ML-HSEsol gives NaInSi2Te6 (space group Cc) a total (electronic + ionic) dielectric constant of 10.0. ML-r2SCAN, with HSE06's ε∞ gives perovskite GdGaO3 a total (electronic + ionic) dielectric constant of 20.1. ML-r2SCAN predicts that strontium bismuth aluminum oxide (Sr2BiAlO5) (space group Pc) has a total (electronic + ionic) dielectric constant of 13.5. ML-HSE06 gives Nd3NSe3 (space group Pnma) a total (electronic + ionic) dielectric constant of 18.2. ML-r2SCAN and r2SCAN+rVV10 gives strontium zinc phosphide (Sr2ZnP2) (space group Cmc2_1) a total (electronic + ionic) dielectric constant of 15.9. ML-r2SCAN+rVV10 and HSE06 gives barium niobium fluoride (BaNb2F12) (space group P1) a total (electronic + ionic) dielectric constant of 6.9. ML-r2SCAN+U and HSE06 predicts that lanthanum manganese oxide (LaMnO4) (space group P-3m1) has a total (electronic + ionic) dielectric constant of 17.4. ML-r2SCANh predicts that BeHgSi2As4 (space group I-4) has a total (electronic + ionic) dielectric constant of 13.2. ML-r2SCAN+U, with HSE06's ε∞ predicts that FeTeO4 (space group Pbcn) has a total (electronic + ionic) dielectric constant of 13.4. ML-r2SCAN gives Dy(WO3)Cl (space group Pnma) a total (electronic + ionic) dielectric constant of 13.0. ML-r2SCAN predicts that Ca10As2S7 (space group C2/m) has a total (electronic + ionic) dielectric constant of 13.8. ML-r2SCAN gives thallium copper manganese selenide (TlCuMnSe2) (space group I-4m2) a total (electronic + ionic) dielectric constant of 24.6. ML-r2SCAN gives rubidium sodium titanium oxide (RbNaTiO3) (space group C2/c) a total (electronic + ionic) dielectric constant of 10.0. ML-r2SCAN+U and HSE06 gives strontium cobalt protactinium oxide (SrCoPaO5) (space group C2/c) a total (electronic + ionic) dielectric constant of 19.8. ML-r2SCANh predicts that BeTa2O6 (space group R3) has a total (electronic + ionic) dielectric constant of 34.4. ML-r2SCAN and r2SCAN+rVV10 predicts that LiNO2·H2O (space group P2_1/c) has a total (electronic + ionic) dielectric constant of 4.69.